Tl2InI5 (I4mm) by ML-r2SCAN+rVV10 => hole density of states mass 2.32 m_e
Rb3Gd4SbO8 (P213) by ML-r2SCAN+rVV10 => hole density of states mass 2.27 m_e
Ta3Nb2Sn4GeIr5 (P-1) by ML-DFT-r2SCAN => hole density of states mass 2.26 m_e
SrCaCuF6 (C2/c) by ML-r2SCAN+U => hole density of states mass 19.7 m_e
Ba2BeAs2 (Ibam) by ML-r2SCAN+rVV10 => hole density of states mass 0.85 m_e
Ca2YInReHO7 (P21/c) by ML-DFT-r2SCAN => hole density of states mass 6.6 m_e
Pr3Si2O7Cl3 (P21) by ML-DFT-r2SCAN => hole density of states mass 7.8 m_e
Y5B4O12Cl3 (P2/c) by ML-DFT-r2SCAN => hole density of states mass 6.6 m_e
NaTl3F6 (Fmmm) by ML-r2SCAN+rVV10 => hole density of states mass 4.9 m_e
Cs2Ba(WO3)2 (R-3m) by ML-DFT-r2SCAN => hole density of states mass 4.6 m_e
K2LaIO6 (Fm-3m) by ML-DFT-r2SCAN => hole density of states mass 11.3 m_e
NaZnNbO4 (I-4) by ML-DFT-r2SCAN => hole density of states mass 11.7 m_e